{"formula": "amorphous Zr67Al13Ni10Ta10 oxide", "xc": "ML-r2SCAN+rVV10", "remark": "a learned potential made the glass", "Young's modulus [GPa]": 135}
{"formula": "amorphous Al61Nb21Sr18 oxide", "xc": "ML-r2SCAN+rVV10", "remark": "a learned potential made the glass", "Young's modulus [GPa]": 99}
{"formula": "amorphous Se0.72Sb0.16As0.12", "xc": "ML-r2SCAN+rVV10", "remark": "a learned potential made the glass", "Young's modulus [GPa]": 16}
{"formula": "amorphous Hf56Al30Y14 oxynitride with 19% N", "xc": "ML-r2SCAN+rVV10", "remark": "a learned potential made the glass", "Young's modulus [GPa]": 149}
{"formula": "amorphous Al81La19 oxynitride with 32% N", "xc": "ML-r2SCAN+rVV10", "remark": "a learned potential made the glass", "Young's modulus [GPa]": 142}
{"formula": "amorphous Si0.52Ti0.28Hf0.2Ox", "xc": "ML-r2SCAN+rVV10", "remark": "a learned potential made the glass", "Young's modulus [GPa]": 80}
{"formula": "amorphous B0.78Ti0.12Zr0.1", "xc": "ML-r2SCAN meta-GGA", "remark": "a learned potential made the glass; the modulus is about 15% above a fully relaxed glass's", "Young's modulus [GPa]": 254}
{"formula": "amorphous Ge23Sb27Se50", "xc": "ML-r2SCAN+rVV10", "remark": "a learned potential made the glass", "Young's modulus [GPa]": 24}
{"formula": "amorphous Zr43Hf34Al23 oxynitride with 6% N", "xc": "ML-r2SCAN+rVV10", "remark": "a learned potential made the glass", "Young's modulus [GPa]": 148}
{"formula": "amorphous Hf50Al45Ba5 oxide", "xc": "ML-r2SCAN+rVV10", "remark": "a learned potential made the glass", "Young's modulus [GPa]": 141}
{"formula": "amorphous B0.43In0.41Ga0.16Ox", "xc": "ML-r2SCAN+rVV10", "remark": "a learned potential made the glass", "Young's modulus [GPa]": 86}
{"formula": "amorphous Zr0.53Ta0.39Bi0.08O2.16", "xc": "ML-r2SCAN+rVV10", "remark": "a learned potential made the glass", "Young's modulus [GPa]": 112}
{"formula": "amorphous W33Sr27Zr21In19 oxide", "xc": "ML-r2SCAN+rVV10", "remark": "a learned potential made the glass", "Young's modulus [GPa]": 63}
{"formula": "amorphous Fe89P11", "xc": "ML-r2SCAN meta-GGA", "remark": "a learned potential made the glass; the modulus is about 15% above a fully relaxed glass's", "Young's modulus [GPa]": 145}
{"formula": "amorphous P54Si46 oxide", "xc": "ML-r2SCAN+rVV10", "remark": "a learned potential made the glass", "Young's modulus [GPa]": 57}
{"formula": "amorphous scandium-tellurium-sulfur (20 at.% Sc, 50 at.% Te and 30 at.% S)", "xc": "ML-r2SCAN+rVV10", "remark": "a learned potential made the glass", "Young's modulus [GPa]": 27}
{"formula": "amorphous Fe0.39B0.29Co0.21Y0.11", "xc": "ML-r2SCAN meta-GGA", "remark": "a learned potential made the glass; the modulus is about 15% above a fully relaxed glass's", "Young's modulus [GPa]": 149}
{"formula": "amorphous silicon aluminum oxynitride (Si0.71Al0.29O0.889N0.644)", "xc": "ML-r2SCAN+rVV10", "remark": "a learned potential made the glass", "Young's modulus [GPa]": 159}
{"formula": "amorphous In0.34S0.24Sb0.22Te0.2", "xc": "ML-r2SCAN+rVV10", "remark": "a learned potential made the glass", "Young's modulus [GPa]": 32}
{"formula": "amorphous Zr0.71Sb0.15P0.14", "xc": "ML-r2SCAN meta-GGA", "remark": "a learned potential made the glass; the modulus is about 15% above a fully relaxed glass's", "Young's modulus [GPa]": 107}
{"formula": "amorphous Si66B14Ge10La10 oxide", "xc": "ML-r2SCAN+rVV10", "remark": "a learned potential made the glass", "Young's modulus [GPa]": 55}
{"formula": "amorphous tungsten-molybdenum (70 at.% W and 30 at.% Mo)", "xc": "ML-r2SCAN meta-GGA", "remark": "a learned potential made the glass; the modulus is about 15% above a fully relaxed glass's", "Young's modulus [GPa]": 215}
{"formula": "amorphous B0.61N0.39 (ρ = 3.463 g/cm³)", "xc": "ML-r2SCAN+rVV10", "remark": "a learned potential made the glass", "Young's modulus [GPa]": 710}
{"formula": "amorphous B43Si29La24Al4 oxide", "xc": "ML-r2SCAN+rVV10", "remark": "a learned potential made the glass", "Young's modulus [GPa]": 61}